Predictions of a model fitted to DFT for known or invented materials.

| Formula | Space group | Case | Method | Remark | Result |
|---|---|---|---|---|---|
| Li<sub>7</sub>MgTe<sub>2</sub> | R3m, #160 | - | ML-r²SCAN+rVV10 | - | estimated bandgap 0.00 eV |
| I<sub>5</sub>NaSn<sub>2</sub> | Cmcm, #63 | - | ML-HSE06 | - | estimated bandgap 1.75 eV |
| (110)-oriented Al(OH)<sub>2</sub>Br·2H<sub>2</sub>O surface | C2/c, #15 | from the bulk band edges | ML-r²SCAN+rVV10 | - | VBM depth below vacuum 7.48 eV |
| CaIn<sub>4</sub>S<sub>8</sub>Zn | P-1, #2 | - | ML-r²SCAN | - | effective mass of holes 1.90 m_e |
| La<sub>0.5</sub>Y<sub>0.5</sub>InO<sub>3</sub>/Ca<sub>0.5</sub>Pb<sub>0.5</sub>ZrO<sub>3</sub> heterojunction grown on SrTiO<sub>3</sub>(001) | - | - | an ML model of a dielectric-dependent hybrid+SOC | this method failed a lab check | E<sub>v</sub>(first layer) - E<sub>v</sub>(second layer) -0.88 eV |
| Y<sub>2</sub>Ge<sub>2</sub>O<sub>7</sub> (yttrium pyrogermanate) | Fd-3m, #227 | - | ML-HSE06 | - | ε<sub>∞</sub> 3.86 |
| amorphous (Al<sub>0.37</sub>B<sub>0.32</sub>Bi<sub>0.31</sub>)<sub>2</sub>O<sub>3</sub> | - | - | ML-r²SCAN with HSE06's shift | a learned potential made the glass; this method failed a lab check | estimated Tauc-plot optical bandgap 4.09 eV |
| SrInZrS3 | P-62m | - | ML-HSE06 | - | estimated bandgap 0.00 eV |